Properties predicted by machine learning for possibly hypothetical materials

ML-HSE06 run on amorphous Si71La16Al13 oxynitride with 20% N (remark: a learned potential made the glass) finished: predicted Eg including tail states = 4.66 eV
ML-HSE06 run on a-Si–Al–O–N (32.9 at.% Si, 3.2 at.% Al, 50.5 at.% O and 13.4 at.% N) (remark: a learned potential made the glass) finished: predicted Eg including tail states = 5.03 eV
ML-HSE06 run on a-GaS (atomic ratio Ga:S = 28:72) (remark: a learned potential made the glass) finished: predicted bandgap without tail states = 2.49 eV
ML-HSE06 run on a-AsSbTe (atomic ratio As:Sb:Te = 14:24:62) (remark: a learned potential made the glass) finished: predicted bandgap without tail states = 1.18 eV